Calculated results with some random noise added

Within approximate hybrid DFT (HSE06), Cu migration by the interstitial mechanism in TiO2 [I41/amd] (anatase, charge +2, unpaired electrons: 1) is found to have a migration barrier (in all three dimensions) of 1.36 eV.

Within approximate DFT (r2SCAN), Ru migration by the interstitial mechanism in YOF [R-3m] (rhombohedral, charge +1, unpaired electrons: 1) (remark: The lowest form's or the saddle's largest moves, in the smaller cell and then in HSE06, add up to over 0.8 Å, so HSE06's value is less sure) is found to have a migration barrier (within the (0 0 1) plane) of 3.18 eV.

H migration by the interstitial mechanism in SiC [P63mc] (4H, charge +1) was studied in approximate DFT (r2SCAN), where its migration barrier (within the (0 0 1) plane) equals 0.81 eV.

Within approximate DFT (r2SCAN), V_Ga-mediated La_Ga diffusion in zinc-blende GaP [F-43m, No. 216] (q = -3) (remark: The r2SCAN search in 216 sites also met a path whose top is at only about 2.2 eV) is found to have a migration barrier (in all three dimensions) of 2.69 eV.

Within approximate DFT (r2SCAN), Pt migration by the interstitial mechanism in Al2O3 [R-3c] (corundum, charge +2, unpaired electrons: 2) (remark: If the spin changes on the way, to 0 unpaired electrons, the barrier in r2SCAN could be as low as 1.50 eV; If the spin changes on the way, to 0 unpaired electrons, the barrier in HSE06 could be as low as 1.47 eV) is found to have a migration barrier (in all three dimensions) of 2.52 eV.

Within approximate DFT (r2SCAN), interstitial Sb (Sb_i) diffusion in wurtzite AlN [P63mc, No. 186] (q = -1) (remark: r2SCAN's barrier changed by +0.52 eV from the smaller supercell to the larger, so it may not be converged in the cell's size) is found to have a migration barrier (within the (0 0 1) plane) of 1.68 eV.

V_Au-mediated Zr_Au diffusion in fcc Au [Fm-3m, No. 225] was studied in approximate DFT (r2SCAN), where its migration barrier (in all three dimensions) equals 1.05 eV.

V_F-mediated Cl_F diffusion in fluorite-type CaF2 [Fm-3m, No. 225] (q = +1) was studied in approximate DFT (r2SCAN), where its migration barrier (in all three dimensions) equals 1.05 eV.

Within approximate hybrid DFT (HSE06), interstitial Co (Co_i) diffusion in rhombohedral LiO3Ta [R3c, No. 161] (q = +1, unpaired electrons: 2) is found to have a migration barrier (within the (0 0 1) plane) of 1.23 eV.

Within approximate DFT (r2SCAN), interstitial Sb (Sb_i) diffusion in rock-salt MgO [Fm-3m, No. 225] (q = +5) (remark: 1 of the search's elastic bands or relaxations gave no result, which could hide a lower path; In r2SCAN another form that isn't compact lies up to 0.5 eV below the one that the barrier counts from) is found to have a migration barrier (in all three dimensions) of 3.38 eV.

Interstitial Ga (Ga_i) diffusion in orthorhombic F3Y [Pnma, No. 62] (q = +3) was studied in approximate DFT (r2SCAN), where its migration barrier (along [0 1 0]) equals 1.85 eV.

Within approximate DFT (r2SCAN), interstitial Al (Al_i) diffusion in polar orthorhombic HfO2 [Pca21, No. 29] (q = +3) (remark: 1 of the search's elastic bands or relaxations gave no result, which could hide a lower path) is found to have a migration barrier (along [0 0 1]) of 2.25 eV.

Within approximate DFT (r2SCAN), interstitial He (He_i) diffusion in rutile O2Sn [P42/mnm, No. 136] (q = 0) is found to have a migration barrier (along [0 0 1]) of 0.09 eV.

Within approximate hybrid DFT (HSE06), Ge migration by the interstitial mechanism in Si3N4 [P63/m] (β-phase, charge 0) is found to have a migration barrier (along [0 0 1]) of 0 eV.

Cl migration by the interstitial mechanism in BN [P63/mmc] (hexagonal, charge +1) was studied in approximate DFT (r2SCAN) (remark: The lowest form's or the saddle's largest moves, in the smaller cell and then in HSE06, add up to over 0.8 Å, so HSE06's value is less sure), where its migration barrier (within the (0 0 1) plane) equals 0.13 eV.

Interstitial Ni (Ni_i) diffusion in hexagonal La2O3 [P-3m1, No. 164] (q = 0) was studied in approximate DFT (r2SCAN), where its migration barrier (within the (0 0 1) plane) equals 0.63 eV.